Ta23Ni6Yb4 (No. 12) was studied in ML-r2SCAN, where its reflectance (550 nm) equals 56.9 %.
Within ML-r2SCAN, SmDy3Ge4RuRh3 (No. 6) is found to have a lowest plasmon of 16.2 eV.
Within ML-r2SCAN, Nb4Sc3ZrN10 (No. 44) is found to have a Poisson ratio of 0.237.
Within ML-r2SCAN, Ga4RhSc5 (No. 123) is found to have a bulk over shear modulus of 2.60.
a C(0001) [P63/mmc]/Mg2NF(001) [I41/amd] junction was studied in ML-r²SCAN+rVV10, where its interface dipole equals 0.13 eV.
Within ML-r2SCAN, NbLaSr2O6 (No. 7) is found to have a predicted least direct gap of 4.04 eV.
Within ML-r2SCAN, ZrCuLa2O6 (No. 82) (temp. 300 K) is found to have a tunnelling percent of conductivity of 16.3.
Within ML-r2SCAN, PuRbF6 (No. 148) is found to have a hole mass (in the ab plane) of 36 m_e.
Within ML-r2SCAN, Al7Cu4Y3 (No. 12) is found to have an elastic constant (C12) of 55 GPa.
Within ML-HSE06, GaCaCuSe3 (No. 8) is found to have a predicted band gap with spin-orbit coupling of 1.25 eV.
an AuSn4(010) [Ccce]/BeSiN2(010) [Pna21] junction was studied in ML-r²SCAN+rVV10, where its shortest distance across equals 2.18 Å.
Zn4WZr (No. 216) was studied in ML-r2SCAN, where its absorption of a small sphere in water (400 to 700 nm) equals 11.7 μm²/μm³.
GdCeSb2Se6 (No. 15) was studied in ML-r²SCAN and r²SCAN+rVV10, where its electronic polarisability equals 52.2 Å³ per formula unit.
PtNiV (No. 194) was studied in ML-r2SCAN, where its unscreened plasma energy of free electrons equals 3.81 eV.
La10Sr2Ba3O20 (No. 156) (temp. 300 K) was studied in ML-r2SCAN, where its lattice thermal diffusivity equals 0.86 mm²/s.
Within ML-r2SCAN, Cu2ScSi2 (No. 139) is found to have a states at Fermi level of 0.213 per eV per atom.